Values estimated by a neural network for real and hypothetical materials.

[ML-r2SCAN meta-GGA] Ti2VIr (P4/mmm): formation energy with SOC = -0.60 eV/atom